Machine-learning estimates, not calculations

Within estimated DFT-HSE06, the Ni_{i}–La_{Hf} center in o-hafnia (space group Pca2_1) is found to have an association energy (positive means attraction) for neutral pair from neutral constituents of 2.98 eV. Nb on Zr's site next to interstitial Ni in monoclinic ZrO2 (space group P21/c) was studied in ML-DFT-HSE06, where its association energy (positive means attraction) for Nb_{Zr}^{-} + Ni_{i}^{0} ⇌ (Nb_{Zr}–Ni_{i})^{-} equals 0.43 eV. Within estimated DFT-HSE06, the Cl_{i}–Bi_{Si} center in diamond cubic silicon (space group Fd-3m) is found to have an association energy (positive means attraction) for Bi_{Si}^{+} + Cl_{i}^{+} ⇌ (Bi_{Si}–Cl_{i})^{2+} of -0.37 eV. The Mn_{i}–Cl_{i} center in boron nitride (BN) (space group F-43m) was studied in surrogate DFT-HSE06, where its association energy (positive means attraction) for neutral pair from neutral constituents equals 2.11 eV. An interstitial vanadium atom adjacent to a F vacancy in cubic calcium fluoride was studied in ML-estimated DFT-HSE06, where its association energy (positive means attraction) for Fermi energy at mid-gap equals -0.67 eV. Within estimated DFT-HSE06, the Te_{O}–Ga_{Hf} center in HZO (HfZrO4) (space group Pc) (ordered arrangement of the alloy atoms) is found to have an association energy (positive means attraction) for Ga_{Hf}^{-} + Te_{O}^{2+} ⇌ (Ga_{Hf}–Te_{O})^{+} of 1.86 eV. An interstitial vanadium atom adjacent to a C atom occupying a S lattice site in molybdenite (molybdenum disulphide) (space group P6_3/mmc) was studied in ML-predicted DFT-HSE06, where its association energy (positive means attraction) for Fermi energy at the valence band edge equals 1.34 eV. Within ML-estimated DFT-HSE06, the Cl_{i}–I_{C} center in 4H-silicon carbide is found to have an association energy (positive means attraction) for I_{C}^{+} + Cl_{i}^{-} ⇌ (I_{C}–Cl_{i})^{0} of 1.15 eV. Within ML-estimated DFT-HSE06, As on Al's site next to Sn on Al's site in wurtzite AlN (space group P63mc) is found to have an association energy (positive means attraction) for neutral pair from neutral constituents of 0.65 eV. B on Zn's site next to interstitial Fe in wurtzite ZnO (space group P63mc) was studied in estimated DFT-HSE06, where its association energy (positive means attraction) for B_{Zn}^{+} + Fe_{i}^{3+} ⇌ (B_{Zn}–Fe_{i})^{4+} equals -0.41 eV. Within ML-estimated DFT-HSE06, In on Si's site next to interstitial O in HfSiO4 (space group I41/amd) is found to have an association energy (positive means attraction) for In_{Si}^{-} + O_{i}^{2-} ⇌ (In_{Si}–O_{i})^{3-} of -0.41 eV. The Be_{i}–Ba_{Ce} center in fluorite cerium dioxide was studied in ML-DFT-HSE06, where its association energy (positive means attraction) for Ba_{Ce}^{0} + Be_{i}^{2+} ⇌ (Ba_{Ce}–Be_{i})^{2+} equals 0.42 eV.